{"compound": "Sr₂V₆Te₉", "space_group": "No. 25", "method": "ML-DFT (r2SCAN)", "compression modulus [GPa]": 41.6}
{"compound": "In₀.₅₆₂₅Ga₀.₄₃₇₅As₀.₈₇₅P₀.₁₂₅–Cd₀.₃₇₅Mg₀.₆₂₅S₀.₄₃₇₅Se₀.₅₆₂₅ heterointerface, strained to AlAs₀.₈₇₅Sb₀.₁₂₅ (001)", "method": "ML-HSE06 with spin–orbit coupling", "remark": "this method failed a lab check", "hole barrier from In₀.₅₆₂₅Ga₀.₄₃₇₅As₀.₈₇₅P₀.₁₂₅ into Cd₀.₃₇₅Mg₀.₆₂₅S₀.₄₃₇₅Se₀.₅₆₂₅ [eV]": 1.60}
{"compound": "Cu₂CdCaO₄", "space_group": "No. 10", "method": "ML-DFT (r2SCAN)", "remark": "without LO-TO splitting", "top zone-centre optical mode [cm^-1]": 601}
{"compound": "Ta₂CuSe₆", "space_group": "No. 12", "method": "ML-r2SCAN+rVV10", "compression modulus [GPa]": 40.5}